Approximate values from a learned model for real and hypothetical materials (not first-principles results)

ML-r²SCAN+rVV10 with HSE06 band edges predicts that F$\bar{4}$3m InSb(110) covered by P$\bar{3}$m1 Pr$_2$O$_2$Se(0001) (remark: 4f levels left out) has a VBO (Pr$_2$O$_2$Se − InSb) of -1.11 eV.

ML-r2SCAN predicts that LiCuF$_2$ in R$\bar{3}$m, #166 has an electronic contribution to the dielectric constant of 2.99.

ML-r2SCAN gives CaBa$_4$AgAlBi in Fmmm, #69 a B$_0$ of 22.2 GPa.

ML-r2SCAN predicts that Ba$_2$MnZn$_2$Sb$_2$O$_2$ in I4/mmm, #139 has an average linear thermal expansion coefficient at 300 K of 17.1 ×10⁻⁶ K⁻¹.

ML-r2SCAN gives HfTi$_2$N$_4$ in Fd$\bar{3}$m, #227 (remark: without LO-TO splitting) a highest Γ-point phonon frequency of 760 1/cm.

ML-r²SCAN+rVV10 gives Pd(111) on TaSi2(11−21) (C40 structure) (remark: this method failed a lab check) a separation work of 4.56 J m-2.

ML-HSE06 + SOC gives the In$_{0.5625}$Ga$_{0.4375}$As$_{0.1875}$P$_{0.75}$Sb$_{0.0625}$/InAsP (P fraction 0.6875) heterojunction, coherently strained to (110)-oriented InP (remark: this method failed a lab check) a CBO (InAs$_{0.3125}$P$_{0.6875}$ − In$_{0.5625}$Ga$_{0.4375}$As$_{0.1875}$P$_{0.75}$Sb$_{0.0625}$) of -0.02 eV.

ML-r²SCAN+rVV10 with HSE06 band edges predicts that Pnma CaSnO$_3$(010) covered by R$\bar{3}$ Ba$_2$BiSbO$_6$(10$\bar{1}$4) has a VBO (Ba$_2$BiSbO$_6$ − CaSnO$_3$) of 1.96 eV.

ML-r2SCAN gives AlV$_2$Ni$_{14}$Ge$_5$ in R3m, #160 a predicted bandgap of 0.00 eV.

ML-r²SCAN+rVV10 with HSE06 band edges gives the point defect Va$_{\mathrm{Li}}$ in Li$_3$InHgSe$_2$S$_2$ in P$\bar{1}$, #2 (remark: further charges may be stable) a (0/-) charge transition level above the VBM of 0.72 eV.

ML-r²SCAN with HSE06 band edges gives 6H-SiC(0001) covered by Zr$_3$In (remark: this method failed a lab check) a Schottky barrier height for electrons of 0.74 eV.

ML-r²SCAN with HSE06 band edges gives Si(110) covered by NiSb (remark: this method failed a lab check) a Schottky barrier height for electrons of 0.57 eV.

ML-r²SCAN with HSE06 band edges predicts that the point defect F$_{\mathrm{i}}$ in BaF$_2$ (barium difluoride) in Fm$\bar{3}$m, #225 (in the growth that favours it most) (remark: further charges may be stable) has a defect formation energy at mid-gap of -1.13 eV.

ML-r2SCAN gives Mg4AuP in C2/c a plasma frequency of 3.77 eV.

ML-r²SCAN+rVV10 with HSE06 band edges gives the Au(111)–antimonene monolayer interface (remark: this method failed a lab check) a Schottky barrier height for electrons of 0.76 eV.

ML-r2SCAN predicts that BaRb$_2$Co in R3m, #160 has a ΔH$_f$ of 0.19 eV per atom.

ML-r²SCAN+rVV10 with HSE06 band edges gives Pnma GeS(100) covered by P6$_3$/mmc MnTe(11$\bar{2}$0) a VBO (MnTe − GeS) of 0.24 eV.

ML-r2SCAN gives the point defect Va$_{\mathrm{Sn}}$ (q = 0) in ZrSnO$_4$ in I4$_1$/a, #88 (Sn-rich) an energy of formation of 10.11 eV.

ML-HSE06 predicts that the point defect Ge$_{\mathrm{As}}$ in SiAs$_2$ (silicon diarsenide) in Pbam, #55 (remark: further charges may be stable) has a (0/-) charge transition level above the VBM of 0.49 eV.

an ML model of the study of a defect (r²SCAN, against HSE06's band edges, with one trapped carrier's self-interaction removed) gives At on O's site in Na2TlIO4 in I-42m (remark: further charges may be stable) a defect formation energy E$_f$ (E$_F$ at midgap, most favorable chemical potentials) of 3.12 eV.

ML-r2SCAN gives a crystalline MgMo/ZrO$_2$ gate stack (remark: a learned potential made the glass; this method failed a lab check) an effective work function of 3.58 eV.

ML-HSE06 predicts that the (10$\bar{1}$1) facet of Si (elemental silicon) in P6$_3$/mmc, #194 (from the bulk band edges) has a VBM depth below vacuum of 4.96 eV.

ML-r²SCAN with HSE06 band edges predicts that Li on Cd's site in Mg4CdS5 in I-4m2 (in the growth that favours it most) (remark: further charges may be stable) has a defect formation energy at mid-gap of 0.26 eV.

ML-HSE06 predicts that Na$_6$Be$_4$Cd$_3$Hg$_8$Se$_6$S$_{12}$ in Cm, #8 has a predicted bandgap of 1.77 eV.